Predictions of a model fitted to DFT for known or invented materials:

Calculations on Ca7Ge3O2 in Cmmm with ML-r2SCAN yield a shear modulus of 41.0 GPa.